Compound	Space group	Case	Method	Formation energy [eV]
Cd3Te4Zn	P-43m	neutral vacant Cd site (Va_{Cd}), Cd-rich	ML-r²SCAN+rVV10	2.67
Ir4O22SnTi6	Cmm2	neutral vacant O site (Va_{O}), O-rich	ML-r2SCAN	3.16
C6N4Ni25Si5	I4/mcm	neutral vacant Si site (Va_{Si}), Si-rich	ML-r2SCAN	1.79
SbO	Pm-3m	neutral O vacancy, O-rich	ML-r2SCAN	2.04
Hf4N6Ni	C2/m	neutral vacant N site (Va_{N}), N-rich	ML-r2SCAN	2.28
Ag4Cd6In7Na3S20	I-4	neutral vacant Ag site (Va_{Ag}), Ag-rich	ML-r2SCAN	1.31
As2GaScW	Pmmn	neutral vacant Ga site (Va_{Ga}), Ga-rich	ML-r2SCAN	0.98
O15Sr5Ta4	P-3c1	neutral vacant Ta site (Va_{Ta}), Ta-rich	ML-r2SCAN	14.23
PtRu5V6	Immm	neutral vacant Ru site (Va_{Ru}), Ru-rich	ML-r2SCAN	1.93
Li3NbTe4	P-43m	neutral vacant Te site (Va_{Te}), Te-rich	ML-r²SCAN+rVV10	3.28
AgYS2	I-42d	neutral S vacancy, S-rich	ML-r2SCAN	3.17
NOTi2	I41/amd	neutral vacant O site (Va_{O}), O-rich	ML-r2SCAN	4.91
Cs2Ti2S9	R3	neutral S vacancy, S-rich	ML-r²SCAN+rVV10	0.28
Ti5Sn3	P63/mcm	neutral Sn vacancy, Sn-rich	ML-r2SCAN	3.51
MoNbTa	Cmcm	neutral vacant Nb site (Va_{Nb}), Nb-rich	ML-r2SCAN	3.41
BN4Zr5	Cmcm	neutral vacant N site (Va_{N}), N-rich	ML-r2SCAN	3.37
InGeS	P-3m1	neutral S vacancy, S-rich	ML-r²SCAN+rVV10	2.79
Fe5W3	Cmmm	neutral W vacancy, W-rich	ML-r2SCAN	2.38
Mg3NP	Pnma	neutral vacant N site (Va_{N}), N-rich	ML-r2SCAN	4.45
F9PdRb3Zn2	P-3m1	neutral vacant Rb site (Va_{Rb}), Rb-rich	ML-r2SCAN	5.08
La2SrTiO6	Pmm2	neutral Sr vacancy, Sr-rich	ML-r²SCAN+U	8.74
Cs8Ga2O7	P21/c	neutral vacant O site (Va_{O}), O-rich	ML-r2SCAN	4.14
Gd3LaO16V4	C222	neutral vacant Gd site (Va_{Gd}), Gd-rich	ML-r2SCAN	15.54
In3Fe2RhO9	P-3m1	neutral In vacancy, In-rich	ML-r2SCAN	4.73